HfO₂ with a largely disordered Cr₃Zr metal gate
functional: ML-r²SCAN
remark: a learned potential made the glass
work of separation with slabs frozen at the interface geometry: 3.87 J/m2

CaCd on amorphous Al2O3 with 4.5 O/nm² between them
functional: ML-r²SCAN
remark: a learned potential made the glass
work of separation with slabs frozen at the interface geometry: 2.69 J/m2

ZrO₂ with a BaCa metal gate
functional: ML-r²SCAN
remark: a learned potential made the glass
work of separation with slabs frozen at the interface geometry: 3.09 J/m2

Al₂O₃ with a largely disordered NbPt metal gate, interfacial oxygen 7 nm⁻²
functional: ML-r²SCAN
remark: a learned potential made the glass
work of separation with slabs frozen at the interface geometry: 2.63 J/m2

ZrO₂ with a largely disordered AlLu metal gate
functional: ML-r²SCAN
remark: a learned potential made the glass
work of separation with slabs frozen at the interface geometry: 4.20 J/m2

ZrO₂ with a crystalline IrMo metal gate, interfacial oxygen 2 nm⁻²
functional: ML-r²SCAN
remark: a learned potential made the glass
work of separation with slabs frozen at the interface geometry: 3.13 J/m2

ZrO₂ with a crystalline Zr₃YN₄ metal gate
functional: ML-r²SCAN
remark: a learned potential made the glass
work of separation with slabs frozen at the interface geometry: 2.59 J/m2

Ti3N on amorphous HfO2
functional: ML-r²SCAN
remark: a learned potential made the glass
work of separation with slabs frozen at the interface geometry: 3.70 J/m2

Al₂O₃ with a TaY metal gate, interfacial oxygen 7 nm⁻²
functional: ML-r²SCAN
remark: a learned potential made the glass
work of separation with slabs frozen at the interface geometry: 2.72 J/m2

SiO₂ with an IrSi₃ metal gate
functional: ML-r²SCAN
remark: a learned potential made the glass
work of separation with slabs frozen at the interface geometry: 0.71 J/m2

HfSiO₄ with a PbTi metal gate, interfacial oxygen 4.5 nm⁻²
functional: ML-r²SCAN
remark: a learned potential made the glass
work of separation with slabs frozen at the interface geometry: 1.56 J/m2

Al₂O₃ with a largely disordered NbZr metal gate, interfacial oxygen 2 nm⁻²
functional: ML-r²SCAN
remark: a learned potential made the glass
work of separation with slabs frozen at the interface geometry: 3.36 J/m2

Al₂O₃ with a Pb₃Mn metal gate
functional: ML-r²SCAN
remark: a learned potential made the glass
work of separation with slabs frozen at the interface geometry: 0.21 J/m2

HfO₂ with a Hf₃Lu metal gate
functional: ML-r²SCAN
remark: a learned potential made the glass
work of separation with slabs frozen at the interface geometry: 3.83 J/m2

HfO₂ with a largely disordered Pb₃Zr metal gate
functional: ML-r²SCAN
remark: a learned potential made the glass
work of separation with slabs frozen at the interface geometry: 1.22 J/m2

ZrO₂ with a crystalline PbC metal gate, interfacial oxygen 7 nm⁻²
functional: ML-r²SCAN
remark: a learned potential made the glass
work of separation with slabs frozen at the interface geometry: 2.55 J/m2

Ru3Zr on amorphous HfSiO4
functional: ML-r²SCAN
remark: a learned potential made the glass
work of separation with slabs frozen at the interface geometry: 1.88 J/m2

HfO₂ with a FeIr metal gate
functional: ML-r²SCAN
remark: a learned potential made the glass
work of separation with slabs frozen at the interface geometry: 2.16 J/m2

ZrO₂ with a crystalline AgMo metal gate, interfacial oxygen 7 nm⁻²
functional: ML-r²SCAN
remark: a learned potential made the glass
work of separation with slabs frozen at the interface geometry: 2.48 J/m2

Al₂O₃ with a TcSi₃ metal gate
functional: ML-r²SCAN
remark: a learned potential made the glass
work of separation with slabs frozen at the interface geometry: 1.33 J/m2

Zn3Cd on amorphous HfO2
functional: ML-r²SCAN
remark: a learned potential made the glass
work of separation with slabs frozen at the interface geometry: 0.72 J/m2

Al₂O₃ with a Mn metal gate, interfacial oxygen 4.5 nm⁻²
functional: ML-r²SCAN
remark: a learned potential made the glass
work of separation with slabs frozen at the interface geometry: 2.02 J/m2

SiO₂ with a Mo₃Al metal gate
functional: ML-r²SCAN
remark: a learned potential made the glass
work of separation with slabs frozen at the interface geometry: 1.17 J/m2

HfO₂ with a Be₃Sn metal gate, interfacial oxygen 4.5 nm⁻²
functional: ML-r²SCAN
remark: a learned potential made the glass
work of separation with slabs frozen at the interface geometry: 3.65 J/m2